{"compound": "NbAuCuIn", "space_group": "F-43m", "method": "ML-DFT (r2SCAN)", "minimum reflectance of the dip [%]": 41.2}
{"compound": "CoSiY₂", "space_group": "I4̄2m", "method": "ML-DFT (r2SCAN)", "current spin polarization [%]": 19}
{"compound": "GaGeMnN₆", "space_group": "P4₂nm", "method": "ML-r²SCAN+U", "zero-point energy correction [meV atom⁻¹]": 90}
{"compound": "Al₃CuGa₁₁Mg₁₈Pd₂", "space_group": "C2/m", "method": "ML-DFT (r2SCAN)", "−ε′/ε″ (633 nm)": 0.87}
{"compound": "Ir₉RhV₂", "space_group": "P4/mmm", "method": "ML-DFT (r2SCAN)", "rms Fermi velocity ⟨v_F²⟩^(1/2) [×10⁵ m/s]": 4.10}
{"compound": "Ag₅PdSr₆", "space_group": "Cmmm", "method": "ML-DFT (r2SCAN)", "figure of merit ρλ along the optimal transport axis [×10⁻¹⁶ Ω m²]": 12.8}
{"compound": "As₄BaCs₄O₁₂Sr₃", "space_group": "Pna2₁", "method": "ML-r²SCAN shifted to the HSE06 gap", "long-wavelength birefringence": 0.0243}
{"compound": "YMg3Co8", "space_group": "R3m", "method": "ML-DFT (r2SCAN)", "interband imaginary permittivity ε″ at 1.5 eV": 26.7}
{"compound": "KRbSSe₂Ti", "space_group": "C2/m", "method": "ML-r²SCAN+rVV10 shifted to the HSE06 gap", "birefringence at a wavelength of 589 nm": 0.54}
{"compound": "Ta3MoRh2Al3", "space_group": "P-62m", "method": "ML-DFT (r2SCAN)", "interband imaginary permittivity ε″ at 0.5 eV": 43.2}
{"compound": "CoNi₂Pd", "space_group": "P4/mmm", "method": "ML-DFT (r2SCAN)", "rms Fermi velocity ⟨v_F²⟩^(1/2) [×10⁵ m/s]": 4.66}
{"compound": "AgCu₃O₃", "space_group": "P2/m", "method": "ML-DFT (r2SCAN)", "figure of merit ρλ along the optimal transport axis [×10⁻¹⁶ Ω m²]": 30.6}
{"compound": "Mg8PdAg2", "space_group": "C2/m", "method": "ML-DFT (r2SCAN)", "interband imaginary permittivity ε″ at 0.5 eV": 92}
{"compound": "BaNiSb", "space_group": "P2₁3", "method": "ML-r²SCAN+rVV10", "spectral reflectance R(λ) at 650 nm [%]": 46.1}
{"compound": "Ac₄CaSe₅", "space_group": "I4/m", "method": "ML-r²SCAN+rVV10", "figure of merit ρλ along the optimal transport axis [×10⁻¹⁶ Ω m²]": 17.6}
{"compound": "CaGaInPt", "space_group": "F4̄3m", "method": "ML-DFT (r2SCAN)", "rms Fermi velocity ⟨v_F²⟩^(1/2) [×10⁵ m/s]": 8.4}